Estimated by a model fitted to DFT

monoclinic IGZO (P2/m), $\mathrm{Sb_{Zn}}$-$\mathrm{Ge_{Zn}}$ associate, an ordered alloy | ML-estimated HSE06 (remark: shallow levels aren't counted) | (3+/5+) thermodynamic transition level above the valence band edge: 1.51 eV